compound  space group  theory  plasmonic quality −ε1/ε2 at 633 nm
Sc8Au  I4/mmm  ML-r²SCAN  0.23
Cu2Ni6H2Pd3  Amm2  ML-r²SCAN  0.57
ZrTa2Bi3Au2F4  P4/mmm  ML-r²SCAN  0.06
Y4Zn3Cu  Cmce  ML-r²SCAN  0.04
DyV2Sn  Fm-3m  ML-r²SCAN  0.03
FScIr4  F-43m  ML-r²SCAN  0.12
CaAuAl3  I4mm  ML-r²SCAN  0.12
ZrWRu4  F-43m  ML-r²SCAN  0.19
ScLa2  P63/mmc  ML-r²SCAN  0.44
MgPt7Ge2Bi2  I4/mmm  ML-r²SCAN  0.32
PdCu2Sn2  I4/mmm  ML-r²SCAN  0.85
Nd3Th8  R-3m  ML-r²SCAN  0.56